Estimated by a model fitted to DFT

Compound; Method; Remark; Interfacial work of separation [J/m^2]
Ti₂GaN (0001) on MgAu (111); ML-estimated r²SCAN+rVV10; -; 3.37
P4/nmm ZrS(001) on P63mc ZnS(10-10); ML-estimated r²SCAN+rVV10; this method failed a lab check: work of separation; 0.52